Estimates, from a fitted model

# ML-estimated optical dielectric constant; ML-estimated static dielectric constant; ML-estimated Debye temperature [K]; ML-estimated band gap [eV]
Fe3(SeO3)3H2O is 3.8 9.9 336 2.70
Dy2Se3 is 8.0 18.2 235 1.82
Fe₁.₉₈Bi₀.₀₂Se₃O₁₉.₇₅H₁₅.₅ is 2.8 6.8 345 3.00
La₄Nd₂O₆Se₃ is 5.2 16.7 328 3.43
AgGaHg₂S₄ is 6.9 15.3 192 1.38
GeLi₂O₅Os is 4.4 10.6 416 1.27
aluminum monoselenide (AlSe) is 6.3 8.4 243 2.32
tetragonal Bi₂O₄Zn (I4/mmm, no. 139) is 5.3 25.9 244 2.45
MnO₁₂Re₂Sn₂ is 3.9 10.7 331 2.40
Eu₂F₂₀Sn₅ is 2.4 8.8 238 3.90
As₃Na is 9 13.7 194 1.50
CsFeO2 is 3.7 12.7 283 3.10
AgAs₂CdTb is 14 23.1 233 0.60
O₃YYb is 3.7 18.8 439 4.48
Cl₁₅NOs₃Pr₂ is 4.1 6.5 158 1.80
monoclinic praseodymium orthotantalate (PrTaO₄) (P2/c, no. 13) is 4.5 18.5 403 4.56